Formula; Space group; Functional; Result
Fe6MoSb4; I4/mmm, no. 139; ML-r2SCAN, quasi-harmonic to first order; mean linear thermal expansion at 300 K by r2SCAN 15.0 10⁻⁶/K
ordered Ga0.75In0.25Sb; P-43m, no. 215; ML-r2SCAN+rVV10; mean linear thermal expansion at 300 K 6.5 ppm/K
π-dysprosium borate; -; ML-r2SCAN, quasi-harmonic to first order; mean linear thermal expansion at 300 K by r2SCAN 6.7 10⁻⁶/K
In2Se5; I4/m, no. 87; ML-r2SCAN+rVV10; mean linear thermal expansion at 300 K 13.9 ppm/K
diiron boride (Fe2B); P63/mmc, no. 194; ML-r2SCAN, quasi-harmonic to first order; mean linear thermal expansion at 300 K by r2SCAN 8.9 10⁻⁶/K
CaSr15O16; Cmmm; ML-r2SCAN, quasi-harmonic to first order; mean linear thermal expansion at 300 K by r2SCAN 12.9 10⁻⁶/K
AuCa2; C2/m, no. 12; ML-DFT (r2SCAN); mean linear thermal expansion at 300 K 17.5 ppm/K
Al2Ti5As3; R-3m, no. 166; ML-DFT (r2SCAN); mean linear thermal expansion at 300 K 9.7 ppm/K
strontium zinc oxide (SrZnO2); P3121, no. 152; ML-DFT (r2SCAN); mean linear thermal expansion at 300 K 8.7 ppm/K
NiNb4Si; I422, no. 97; ML-r2SCAN, quasi-harmonic to first order; mean linear thermal expansion at 300 K by r2SCAN 6.7 10⁻⁶/K
Al6Pd5; Immm, no. 71; ML-r2SCAN, quasi-harmonic to first order; mean linear thermal expansion at 300 K by r2SCAN 12.2 10⁻⁶/K
Y9Al6Ge3Pt18W5; Im-3m; ML-r2SCAN, quasi-harmonic to first order; mean linear thermal expansion at 300 K by r2SCAN 8.4 10⁻⁶/K
Y7PrO12; C2/c, no. 15; ML-DFT (r2SCAN); mean linear thermal expansion at 300 K 6.7 ppm/K
Pb3Ga2Y2; C2/m, no. 12; ML-r2SCAN, quasi-harmonic to first order; mean linear thermal expansion at 300 K by r2SCAN 16.9 10⁻⁶/K
GaPd2Ag; P63/mmc, no. 194; ML-r2SCAN, quasi-harmonic to first order; mean linear thermal expansion at 300 K by r2SCAN 16.0 10⁻⁶/K
ScAgO2; R-3m, no. 166; ML-DFT (r2SCAN); mean linear thermal expansion at 300 K 5.6 ppm/K